Surrogate-model predictions

Task: estimate the ML-estimated r²SCAN+rVV10 result for the olivine-structured BeAl<sub>2</sub>O<sub>4</sub>(101)/Cd(0001) interface (remark: this method failed a lab check: a work of adhesion's change between two substrates).
Answer: work of separation 0.66 J/m²

Task: estimate the ML-estimated r²SCAN+rVV10 result for the Pm-3m MgAu(110)/Pm-3m HfRu(110) interface.
Answer: work of separation 3.45 J/m²

Q: What does ML-estimated r²SCAN+rVV10 give for the Fm-3m KF(100)/Pnma Sb<sub>2</sub>Se<sub>3</sub>(100) interface?
A: The work of separation is 0.18 J/m².

Task: estimate the ML-estimated r²SCAN+rVV10 result for the Fd-3m CoAl<sub>2</sub>O<sub>4</sub>(100)/Fm-3m CaS(100) interface.
Answer: work of separation 1.51 J/m²